Calculated results with some random noise added

Within approximate HSE06, the C-In pair (CO–InHf) in m-HfO$_2$ is found to have a binding energy for E$_F$ at the CBM (energy released on pairing) of -0.17 eV.